Estimated by a model fitted to DFT

We ran surrogate r2SCAN+rVV10 on Fm-3m Ir(100) on Fm-3m CsF(100) (remark: this method failed a lab check: work of separation) and found that its interface separation energy is 0.45 J m-2.
We ran surrogate r2SCAN+rVV10 on an orthorhombic ThSe2(100)/cubic PbSe(110) stack and found that its interface separation energy is 0.31 J m-2.
We ran surrogate r2SCAN+rVV10 on a C15 ZrW2(111)/cubic antiperovskite Ca3PN(110) stack (remark: this method failed a lab check: work of separation) and found that its interface separation energy is 2.18 J m-2.
When P-6m2 TaN(10-11) on R32 Ni3S2(01-12) is calculated with surrogate r2SCAN+rVV10, the interface separation energy is 3.77 J m-2.